Predictions of a model fitted to DFT for real and hypothetical materials (not first-principles results)

- C5H9N2O8Ga (C2221): ML-hybrid DFT (HSE06) estimated band gap 6.44 eV
- Ra2YCr3O8 (P4/mmm): ML-hybrid DFT (HSE06) estimated band gap 0.06 eV
- UCu4Si2 (Cmmm): ML-hybrid DFT (HSE06) estimated band gap 0.00 eV
- ZnS2O6Cl2 (P-3): ML-hybrid DFT (HSE06) estimated band gap 6.08 eV